Learned estimates of DFT results for possibly hypothetical materials (not simulated directly)

Task: estimate the ML-HSE06+SOC result for the interface of AlGaP (81.25% Al) with AlGaP (6.25% Al) on Ge(110) (remark: this method failed a lab check).
Answer: barrier height for holes going from Al0.8125Ga0.1875P to Al0.0625Ga0.9375P -0.46 eV

Task: estimate the ML-HSE06+SOC result for the interface of GaAsSb (56.25% Sb) with InAlAs (37.5% In) on In0.0625Al0.9375P(001) (remark: this method failed a lab check).
Answer: barrier height for holes going from GaAs0.4375Sb0.5625 to In0.375Al0.625As 0.97 eV

Task: estimate the ML-HSE06+SOC result for the interface of GaAsSb (68.75% Sb) with AlGaP (18.75% Al) on InP(001) (remark: this method failed a lab check).
Answer: barrier height for holes going from GaAs0.3125Sb0.6875 to Al0.1875Ga0.8125P 0.73 eV

Task: estimate the ML-HSE06+SOC result for the interface of ZnCdSe (43.75% Zn) with Hg0.375Mg0.625S0.8125Te0.1875 on In0.625Al0.375As(001) (remark: this method failed a lab check).
Answer: barrier height for holes going from Zn0.4375Cd0.5625Se to Hg0.375Mg0.625S0.8125Te0.1875 0.13 eV

Task: estimate the ML-HSE06+SOC result for the interface of InAlAs (62.5% In) with Zn0.625Cd0.375S0.5Se0.5 on GaAs(001) (remark: this method failed a lab check).
Answer: barrier height for holes going from In0.625Al0.375As to Zn0.625Cd0.375S0.5Se0.5 1.14 eV

Task: estimate the ML-HSE06+SOC result for the interface of InP with GaAsSb (12.5% Sb) on InAs0.5P0.5(001) (remark: this method failed a lab check).
Answer: barrier height for holes going from InP to GaAs0.875Sb0.125 -0.68 eV

Q: What does ML-HSE06+SOC give for GaAs/In0.1875Ga0.8125P on In0.1875Al0.25Ga0.5625As0.4375P0.5625(001) (remark: this method failed a lab check)?
A: The barrier height for holes going from GaAs to In0.1875Ga0.8125P is 0.42 eV.

Task: estimate the ML-HSE06+SOC result for the interface of AlGaAs (75% Al) with AlPSb (31.25% Sb) on In0.1875Ga0.8125P(001) (remark: this method failed a lab check).
Answer: barrier height for holes going from Al0.75Ga0.25As to AlP0.6875Sb0.3125 -0.30 eV

Q: What does ML-HSE06+SOC give for the interface of AlAsSb (31.25% Sb) with In0.375Al0.1875Ga0.4375As0.5P0.5 on Al0.875Ga0.125P(110) (remark: this method failed a lab check)?
A: The barrier height for holes going from AlAs0.6875Sb0.3125 to In0.375Al0.1875Ga0.4375As0.5P0.5 is 0.32 eV.

Q: What does ML-HSE06+SOC give for the interface of Al0.875Ga0.125As0.625P0.375 with GaAsP (25% P) on GaAs(001) (remark: this method failed a lab check)?
A: The barrier height for holes going from Al0.875Ga0.125As0.625P0.375 to GaAs0.75P0.25 is -0.56 eV.

Task: estimate the ML-HSE06+SOC result for the interface of GaAsSb (12.5% Sb) with Al0.9375Ga0.0625As0.5625P0.4375 on GaP(001) (remark: this method failed a lab check).
Answer: barrier height for holes going from GaAs0.875Sb0.125 to Al0.9375Ga0.0625As0.5625P0.4375 1.09 eV

Q: What does ML-HSE06+SOC give for the interface of AlAs with Al0.1875Ga0.8125As0.75P0.25 on InP(001) (remark: this method failed a lab check)?
A: The barrier height for holes going from AlAs to Al0.1875Ga0.8125As0.75P0.25 is -0.43 eV.

Q: What does ML-HSE06+SOC give for Al0.375Ga0.625Sb/AlP0.25Sb0.75 on AlSb(110) (remark: this method failed a lab check)?
A: The barrier height for holes going from Al0.375Ga0.625Sb to AlP0.25Sb0.75 is 0.34 eV.

Q: What does ML-HSE06+SOC give for the interface of AlPSb (6.25% Sb) with GaP on GaAs0.125P0.875(001) (remark: this method failed a lab check)?
A: The barrier height for holes going from AlP0.9375Sb0.0625 to GaP is -0.21 eV.

Task: estimate the ML-HSE06+SOC result for the interface of GaAs with ZnCdSe (93.75% Zn) on GaP(001) (remark: this method failed a lab check).
Answer: barrier height for holes going from GaAs to Zn0.9375Cd0.0625Se 0.92 eV

Task: estimate the ML-HSE06+SOC result for the interface of Hg0.125Cd0.875S0.125Te0.875 with HgCdTe (12.5% Hg) on CdTe(001) (remark: this method failed a lab check).
Answer: barrier height for holes going from Hg0.125Cd0.875S0.125Te0.875 to Hg0.125Cd0.875Te -0.04 eV

Task: estimate the ML-HSE06+SOC result for the interface of SiGe (87.5% Ge) with SiGe (12.5% Ge) on Ge(110) (remark: this method failed a lab check).
Answer: barrier height for holes going from Si0.125Ge0.875 to Si0.875Ge0.125 0.41 eV

Task: estimate the ML-HSE06+SOC result for the interface of AlAs with Al0.5625Ga0.4375P0.375Sb0.625 on In0.125Al0.875Sb(001) (remark: this method failed a lab check).
Answer: barrier height for holes going from AlAs to Al0.5625Ga0.4375P0.375Sb0.625 -0.42 eV

Task: estimate the ML-HSE06+SOC result for the interface of Si0.625Ge0.25Sn0.125 with InGaP (43.75% In) on Si(001) (remark: this method failed a lab check).
Answer: barrier height for holes going from Si0.625Ge0.25Sn0.125 to In0.4375Ga0.5625P 0.68 eV

Task: estimate the ML-HSE06+SOC result for the interface of In0.625Ga0.375As0.6875P0.3125 with In0.625Al0.125Ga0.25As0.0625P0.9375 on In0.5Al0.5As0.375P0.625(001) (remark: this method failed a lab check).
Answer: barrier height for holes going from In0.625Ga0.375As0.6875P0.3125 to In0.625Al0.125Ga0.25As0.0625P0.9375 0.45 eV

Task: estimate the ML-HSE06+SOC result for the interface of InGaAs (75% In) with Al0.25Ga0.75As0.625Sb0.375 on InP(001) (remark: this method failed a lab check).
Answer: barrier height for holes going from In0.75Ga0.25As to Al0.25Ga0.75As0.625Sb0.375 -0.17 eV

Q: What does ML-HSE06+SOC give for the interface of InGaAs (37.5% In) with Ge on Si0.75Ge0.25(001) (remark: this method failed a lab check)?
A: The barrier height for holes going from In0.375Ga0.625As to Ge is -0.41 eV.

Q: What does ML-HSE06+SOC give for GaAs0.8125Sb0.1875/Hg0.1875Cd0.5Mg0.3125Se on InP(001) (remark: this method failed a lab check)?
A: The barrier height for holes going from GaAs0.8125Sb0.1875 to Hg0.1875Cd0.5Mg0.3125Se is 1.10 eV.

Task: estimate the ML-HSE06+SOC result for AlAs/Al0.75Ga0.25As0.5Sb0.5 on GaAs(110) (remark: this method failed a lab check).
Answer: barrier height for holes going from AlAs to Al0.75Ga0.25As0.5Sb0.5 -0.94 eV